Task: estimate the ML-r2SCAN+rVV10 result for SrNb2S6 (space group C2/m).
Answer: hole DOS mass m_dh 2.04 m₀

Q: What does ML-r2SCAN give for CaLiAs (space group C2221)?
A: The hole DOS mass m_dh is 0.61 m₀.

Q: What does ML-r2SCAN+rVV10 give for C9H16ClCuBrO8 (space group P-1)?
A: The hole DOS mass m_dh is 9.6 m₀.

Task: estimate the ML-r2SCAN result for SrHfIrO6 (space group P-31c).
Answer: hole DOS mass m_dh 6.7 m₀

Task: estimate the ML-r2SCAN+rVV10 result for PSbS4 (space group C2/m).
Answer: hole DOS mass m_dh 2.46 m₀

Task: estimate the ML-r2SCAN+U+rVV10 result for AgCuF6 (space group C2/m).
Answer: hole DOS mass m_dh 3.9 m₀

Task: estimate the ML-r2SCAN result for Ac2Mg2AsH7 (space group P-31c).
Answer: hole DOS mass m_dh 1.45 m₀

Task: estimate the ML-r2SCAN result for Ag2ZnAuF6 (space group P-1).
Answer: hole DOS mass m_dh 9.0 m₀

Task: estimate the ML-r2SCAN result for KLu(NH2)4 (space group C2/c).
Answer: hole DOS mass m_dh 7.4 m₀

Q: What does ML-r2SCAN give for Ba6Sr7F26 (space group Immm)?
A: The hole DOS mass m_dh is 11.9 m₀.

Task: estimate the ML-r2SCAN+rVV10 result for Pb3Ag2Br8 (space group C2/m).
Answer: hole DOS mass m_dh 3.15 m₀

Task: estimate the ML-r2SCAN result for Bi2MgO4 (space group I4/mmm).
Answer: hole DOS mass m_dh 3.23 m₀

Q: What does ML-r2SCAN+rVV10 give for ScBiSe2I2 (space group P4322)?
A: The hole DOS mass m_dh is 1.89 m₀.

Q: What does ML-r2SCAN+U give for V6Si2O13 (space group P-1)?
A: The hole DOS mass m_dh is 9.5 m₀.

Q: What does ML-r2SCAN+rVV10 give for Al2SiC6 (space group C2/c)?
A: The hole DOS mass m_dh is 1.89 m₀.

Q: What does ML-r2SCAN give for GaO(OH) (gallium oxyhydroxide) (space group Pnma)?
A: The hole DOS mass m_dh is 7.4 m₀.